Formula; Space group; Case; Functional; Remark; Result
interface of AlAsSb (Sb content 62.5%) with Cd0.125Mg0.875S0.25Te0.75 on InP(001); -; -; ML-HSE06 + spin-orbit coupling; this method failed a lab check; hole barrier from the first layer into the second 0.85 eV
CdSrO2; P6_3/mmc; -; ML-r²SCAN; -; bulk modulus 99 GPa
interface of Sr0.5Ca0.5Hf0.25Sn0.75O3 with strontium titanate on KTaO3(001); -; -; an ML model of a dielectric-dependent hybrid + spin-orbit coupling; this method failed a lab check; electron barrier from the first layer into the second -1.13 eV
In3Te2S2; C2/m; -; ML-r²SCAN; -; bulk modulus 42.4 GPa
Ti2GaN; P4/nmm; -; ML-r²SCAN; -; mean linear thermal expansion at 300 K 8.2 ppm/K
a-HfO2-ZrO2-Al2O3-La2O3 (molar ratio 68.2:18.2:7.4:6.2); -; -; ML-r²SCAN; a learned potential made the glass; static dielectric constant 19.4
SrNiF6; R-3; at 300 K; ML-r2SCAN+U; -; isotopically pure lattice thermal conductivity 1.21 W/(m K)
Na(NH3)2Cl; C2/c; -; ML-r2SCAN+rVV10; -; hole mass 6.0 m_e